Ni4PdRh3 [P4mm] / ML-r²SCAN / predicted band gap with spin-orbit coupling: 0.00 eV
Mn3FeGe3 [P-1] / ML-r²SCAN / predicted band gap with spin-orbit coupling: 0.00 eV
gallium orthotantalate [P-1] / ML-HSE06 / predicted band gap with spin-orbit coupling: 5.42 eV
Cd2AsF [Pbca] / ML-HSE06+D3 / predicted band gap with spin-orbit coupling: 0.71 eV